Nominal ML-estimated highest optical mode frequency of Pt4Mn3CaO12: 660 cm^-1
Nominal ML-estimated highest optical mode frequency of ScInO3: 663 cm^-1
Nominal ML-estimated highest optical mode frequency of SrY2NiO5: 767 cm^-1
Nominal ML-estimated highest optical mode frequency of MnO3F: 1008 cm^-1
Nominal ML-estimated highest optical mode frequency of SnSrF4: 457 cm^-1